Output of a DFT surrogate.

## TiV2Cu12Ni3 (Cmmm)
ML-DFT-r2SCAN results
imaginary part of the interband dielectric function at 2 eV: 28

## Ba₂ZrTe₄ (011) (Pbam, no. 55), from the bulk band edges
ML-DFT-HSE06 results
electron affinity χ: 3.4 eV